Approximate values from a learned model for possibly hypothetical materials (not calculations):

CsRb4SnP3 (C2/m), neutral cesium-site vacancy, cesium chemical potential at its upper limit by ML-r2SCAN+rVV10 → defect formation energy 1.89 eV
Ga0.125In0.875As/InSb, strained to In0.875Al0.125As (001) by ML-HSE06 with spin–orbit coupling (remark: this method failed a lab check) → hole barrier from the first layer into the second -0.98 eV
monolayer antimonene on Pd(110) by ML-r2SCAN+rVV10 → unrelaxed work of separation 3.13 J/m²
TlNiF6 (R-3), fluorine-site vacancy by ML-HSE06 (remark: further charges may be stable) → transition level above valence band (+1/0) 1.40 eV
Mg2Mn2CdSe5 (R-3m) by ML-r2SCAN, quasi-harmonic to first order → mean linear thermal expansion at 300 K by r2SCAN 17.6 10⁻⁶/K
Co2Hf (111) surface (Fm-3m) by ML-r²SCAN → work function 4.17 eV
orthorhombic Ga(001) on top of rhombohedral CaSnO3(0001) by ML-r2SCAN+rVV10 (remark: this method failed a lab check) → work of separation 0.83 J/m²
a-(ZrO2)0.765(Al2O3)0.235 by ML-r²SCAN (remark: a learned potential made the glass) → static dielectric constant 18.2
ordered In0.25Al0.75YO3 (R32) by ML-r²SCAN (remark: without LO-TO splitting) → top optical phonon 742 cm-1
K2TiN2 (Ibam) by ML-r²SCAN → mean lattice thermal conductivity with one isotope of each element at 300 K by the Boltzmann equation in r2SCAN 4.7 W/(m K)
Bi(0001)/PbI2 monolayer by ML-r2SCAN+rVV10 → unrelaxed work of separation 0.21 J/m²
CsLiCdCl4 (P21/m) by ML-r2SCAN+rVV10 → mean electron mass 0.54 m_e
Ca6As2Se3 (C2/m) by ML-r2SCAN+D4 → shear modulus 25.2 GPa
monoclinic Ga2O3(100) on top of hexagonal Ti2GaN(0001) by ML-r2SCAN+rVV10 (remark: this method failed a lab check) → work of separation 3.15 J/m²
CsEr2CuTeSe3 (Cmcm), neutral tellurium-site vacancy, tellurium chemical potential at its upper limit by ML-r2SCAN+rVV10 → defect formation energy 3.72 eV
LaBiOSe2 (P4/nmm), (001) surface, from the bulk band edges by ML-HSE06 → ionization energy 5.61 eV
V2O (Pbcn), migration of the oxygen vacancy, path: the easiest by ML-r2SCAN on a learned potential's paths → migration barrier 1.93 eV
C4H6AuN3 (Cmmm) by ML-HSE06 → predicted band gap 3.33 eV
ordered Mg0.5Zn0.5GaAlTeSe3 (C2) by ML-r2SCAN+rVV10 → energy of formation -0.84 eV/atom
W, dilute P solute by ML-r²SCAN → heat of solution from its element 1.39 eV
Ti2SiPbSe8 (Pm-3m) by ML-r2SCAN+rVV10 → shear modulus 23.0 GPa
Li2MnCrO4 (C2/c) by ML-r2SCAN+U → hole mass 3.8 m_e
SiTeSe (I-4), (100) surface by ML-r²SCAN → surface energy 0.36 J/m2
amorphous Si44Ti30Ta26 oxide by ML-r²SCAN (remark: a learned potential made the glass) → formation energy -2.92 eV/atom
Cs4CdCl6 (R-3c), Cd and Cs on each other's sites, charge: 0 by ML-r2SCAN+rVV10 → energy to exchange two nearby atoms 1.70 eV
ZnNiYO4 (C2/c) by ML-r2SCAN+U (remark: without LO-TO splitting) → top optical phonon 650 cm-1
YRh5/InAlP2(110) Schottky contact by ML-r2SCAN with HSE06 band edges (remark: this method failed a lab check) → electron barrier 1.04 eV
HfS2 (R-3m), magnesium replacing hafnium by ML-HSE06 (remark: further charges may be stable) → transition level above valence band (0/-1) 0.22 eV
PbBS3 (P1) by ML-HSE06 → electronic permittivity 6.70
amorphous Ga52Se48 by an ML model of a learned potential → density 4.59 g/cm³
Bi3NF6 (Pbcm) by ML-r²SCAN → hole mass 2.23 m_e
Nb2Pd (Fmmm) by ML-r²SCAN → mean linear thermal expansion at 300 K 8.2 ppm/K